Machine-learning estimates, not calculations

InGaZnO4 in P2/m, K on In's site next to W on In's site, an ordered alloy by ML-estimated HSE06 → neutral-state association energy 5.29 eV
diamond-cubic Ge in Fd-3m, nearest-neighbor pair of zinc replacing a germanium atom and bismuth substituting for germanium by ML-HSE06 → pair binding energy for a Fermi level at the conduction band's bottom 0.8 eV
zinc-blende GaAs, oxygen on the arsenic site paired with selenium on the arsenic site by ML-estimated HSE06 → fixed-charge binding energy for O_As(+1) + Se_As(+1) → O_As–Se_As(+2) -0.15 eV
rutile SnO2, nearest-neighbor pair of interstitial F and La replacing a Sn atom by estimated HSE06 → energy released by the reaction La_Sn(-1) + F_i(-1) → La_Sn–F_i(-2) 0.25 eV
wurtzite GaN, complex of an empty N lattice site and the Y-on-Ga substitution at nearest-neighbour separation by ML-estimated HSE06 → binding energy of the complex formed via Y_Ga(0) + v_N(+2) → Y_Ga–v_N(+2) 0.56 eV
monoclinic HfO2, C replacing a Hf atom next to In at a Hf site by estimated HSE06 → energy released by the reaction C_Hf(-4) + In_Hf(-1) → C_Hf–In_Hf(-5) -0.42 eV
2H-AlN, complex of Si at an Al site and Zn replacing an Al atom by ML-estimated HSE06 → E_B (neutral) 5.34 eV
bulk 2H-WS2, 1NN complex of a single Ti atom replacing W with a single Cu interstitial by estimated HSE06 → neutral complex dissociation energy 1.91 eV